ML estimates for known or invented materials (not calculations).

1. ordered In0.5Ga0.5As (P-4m2), As vacancy, growth conditions giving the lowest defect formation energy: ML-r2SCAN with HSE06 band edges (remark: further charges may be stable) formation energy E_f of the defect with charge +2 for a Fermi level at the top of the valence band 1.9 eV
2. B2Mn2Mo (P4/mbm): ML-r²SCAN cohesive energy 5.3 eV per atom